Estimates for ideal, clean interfaces

Fddd TiSi2(001) on Fddd RuAl2(001) by surrogate r2SCAN+rVV10 (remark: this method failed a lab check: work of separation) -> work of separation 3.9 J m-2
dinickel silicide (210)–lanthanum(111) interface by surrogate r2SCAN+rVV10 (remark: this method has passed no lab check, and failed one on pairs that react) -> work of separation 3 J m-2
RbSmO2(0001)/indium monosulfide (101) junction by surrogate r2SCAN+rVV10 -> work of separation 0.4 J m-2
YMg(100)/CuAu(110) junction by surrogate r2SCAN+rVV10 -> work of separation 3.2 J m-2